These calculated values have been blurred a little, so none is exact

monoclinic HfO2, single Ta atom replacing Hf as a nearest neighbour of Al at a site normally held by Hf by approximate HSE06 -> transition level above valence band (0/-1) 4.57 eV